Q: What does ML-r²SCAN give for orthorhombic YHfSi$_2$ (Pmc2$_1$)?
A: The mean interband ε″ (800–2500 nm) is 25.5.

Task: estimate the ML-r²SCAN result for MgCo6Al6 (Immm).
Answer: mean interband ε″ (800–2500 nm) 40.6